Estimates for ideal, clean interfaces

| formula | theory | remark | ideal work of separation [J/m^2] |
|---|---|---|---|
| Co2MnSi(111) on top of thorium(111) | ML-predicted r2SCAN+rVV10 | - | 3.98 |
| Pd4Se(001) on top of titanium(10-11) | ML-predicted r2SCAN+rVV10 | - | 5.07 |
| Fm-3m Ir2P(100) on I-42d CuGaS2(110) | ML-predicted r2SCAN+rVV10 | this method failed a lab check: work of separation | 2.09 |
| P63/mcm Nb5N6(10-10) on Fd-3m HfMo2(100) | ML-predicted r2SCAN+rVV10 | - | 4.8 |
| Ta2Ni(110) on top of copper aluminum disulfide (101) | ML-predicted r2SCAN+rVV10 | this method failed a lab check: work of separation | 2.83 |
| P63/mcm Nb5N6(0001) on P63/mmc Ti2AlN(0001) | ML-predicted r2SCAN+rVV10 | - | 2.36 |
| ruthenium(10-10) on top of potassium magnesium fluoride (100) | ML-predicted r2SCAN+rVV10 | this method failed a lab check: work of separation | 0.84 |
| I4/mcm Ir3Si(001) on Fm-3m ScS(100) | ML-predicted r2SCAN+rVV10 | - | 3.16 |